lithium zinc aluminum sulfide LiZn2AlS4 (space group I-42m) by ML-r2SCAN, quasi-harmonic to first order → mean linear thermal expansion coefficient at 300 K from r2SCAN 8 ×10⁻⁶ K⁻¹
tin vanadium oxide Sn3V2O8 (space group R-3m) by ML-r2SCAN+rVV10, quasi-harmonic to first order → mean linear thermal expansion coefficient at 300 K from r2SCAN 14 ×10⁻⁶ K⁻¹
hafnium monoboride (space group Cmcm) by ML-r2SCAN, quasi-harmonic to first order → mean linear thermal expansion coefficient at 300 K from r2SCAN 6 ×10⁻⁶ K⁻¹
yttrium tungsten germanide Y4W3Ge (space group Pmm2) by ML-r2SCAN, quasi-harmonic to first order → mean linear thermal expansion coefficient at 300 K from r2SCAN 8 ×10⁻⁶ K⁻¹
magnesium tantalum nitride Mg2TaN3 (space group Cc) by ML-r2SCAN, quasi-harmonic to first order → mean linear thermal expansion coefficient at 300 K from r2SCAN 8 ×10⁻⁶ K⁻¹
titanium copper carbide Ti3CuC (space group Pm-3m) by ML-DFT (r2SCAN) → average linear thermal expansion coefficient at 300 K 6 ×10⁻⁶ K⁻¹
ZnSn2GeMo2WO16 (space group P-1) by ML-r2SCAN, quasi-harmonic to first order → mean linear thermal expansion coefficient at 300 K from r2SCAN 7 ×10⁻⁶ K⁻¹
LaAl3SiC3 (space group R3c) by ML-r2SCAN, quasi-harmonic to first order → mean linear thermal expansion coefficient at 300 K from r2SCAN 6 ×10⁻⁶ K⁻¹
barium titanium oxide Ba3Ti2O7 (space group I4/mmm) by ML-DFT (r2SCAN) → average linear thermal expansion coefficient at 300 K 12 ×10⁻⁶ K⁻¹
Cu2AsSe2S (space group P4/mmm) by ML-DFT (r2SCAN) → average linear thermal expansion coefficient at 300 K 14 ×10⁻⁶ K⁻¹
nickel iridium oxide Ni2IrO4 (space group Pmn21) by ML-r2SCAN, quasi-harmonic to first order → mean linear thermal expansion coefficient at 300 K from r2SCAN 7 ×10⁻⁶ K⁻¹
sodium cobalt silicide NaCo2Si (space group P63/mmc) by ML-r2SCAN, quasi-harmonic to first order → mean linear thermal expansion coefficient at 300 K from r2SCAN 18 ×10⁻⁶ K⁻¹
Zr4Ni3SeO14 (space group Cmcm) by ML-r2SCAN+U → average linear thermal expansion coefficient at 300 K 7 ×10⁻⁶ K⁻¹
MnTe6As4N (space group P4/mmm) by ML-r2SCAN+rVV10, quasi-harmonic to first order → mean linear thermal expansion coefficient at 300 K from r2SCAN 20 ×10⁻⁶ K⁻¹
aluminum germanide Al2Ge (space group Imma) by ML-DFT (r2SCAN) → average linear thermal expansion coefficient at 300 K 18 ×10⁻⁶ K⁻¹
MgGeSb2 (space group I-42d) by ML-r2SCAN+rVV10 → average linear thermal expansion coefficient at 300 K 5 ×10⁻⁶ K⁻¹
LiPbAt3 (space group P3m1) by ML-r2SCAN, quasi-harmonic to first order → mean linear thermal expansion coefficient at 300 K from r2SCAN 25 ×10⁻⁶ K⁻¹
scandium aluminum nitride Sc6AlN4 (space group Cmcm) by ML-r2SCAN, quasi-harmonic to first order → mean linear thermal expansion coefficient at 300 K from r2SCAN 8 ×10⁻⁶ K⁻¹
Ni2HfO4 (space group C2/m) by ML-DFT (r2SCAN) → average linear thermal expansion coefficient at 300 K 7 ×10⁻⁶ K⁻¹
C6H8N10O10 (space group P-1) by ML-r2SCAN, quasi-harmonic to first order → mean linear thermal expansion coefficient at 300 K from r2SCAN 24 ×10⁻⁶ K⁻¹
BaPt2GaGe (space group P4/nmm) by ML-r2SCAN, quasi-harmonic to first order → mean linear thermal expansion coefficient at 300 K from r2SCAN 15 ×10⁻⁶ K⁻¹
Mg16Ti7GeO32 (space group C2) by ML-r2SCAN, quasi-harmonic to first order → mean linear thermal expansion coefficient at 300 K from r2SCAN 8 ×10⁻⁶ K⁻¹
Gd-Zr-Ga-Al compound Gd4ZrGa6Al6 (space group Imm2) by ML-r2SCAN, quasi-harmonic to first order → mean linear thermal expansion coefficient at 300 K from r2SCAN 13 ×10⁻⁶ K⁻¹
LaRhIn (space group P-62m) by ML-DFT (r2SCAN) → average linear thermal expansion coefficient at 300 K 13 ×10⁻⁶ K⁻¹
boron (space group P-4m2) by ML-r2SCAN, quasi-harmonic to first order → mean linear thermal expansion coefficient at 300 K from r2SCAN 4 ×10⁻⁶ K⁻¹
CaSiP2 (space group P41212) by ML-DFT (r2SCAN) → average linear thermal expansion coefficient at 300 K 11 ×10⁻⁶ K⁻¹
yttrium rhodium boride YRh6B4 (space group Imm2) by ML-r2SCAN, quasi-harmonic to first order → mean linear thermal expansion coefficient at 300 K from r2SCAN 7 ×10⁻⁶ K⁻¹
iron cobalt silicide Fe5Co4Si (space group Cmmm) by ML-DFT (r2SCAN) → average linear thermal expansion coefficient at 300 K 9 ×10⁻⁶ K⁻¹
Gd2Ru7 (space group Pmn21) by ML-r2SCAN, quasi-harmonic to first order → mean linear thermal expansion coefficient at 300 K from r2SCAN 8 ×10⁻⁶ K⁻¹
magnesium indium mercury oxide Mg3In6HgO5 (space group R-3m) by ML-r2SCAN, quasi-harmonic to first order → mean linear thermal expansion coefficient at 300 K from r2SCAN 16 ×10⁻⁶ K⁻¹
La-Rh-Ba compound LaRh2Ba2 (space group P4/nmm) by ML-r2SCAN, quasi-harmonic to first order → mean linear thermal expansion coefficient at 300 K from r2SCAN 14 ×10⁻⁶ K⁻¹
Ir2B (space group I4/mcm) by ML-DFT (r2SCAN) → average linear thermal expansion coefficient at 300 K 7 ×10⁻⁶ K⁻¹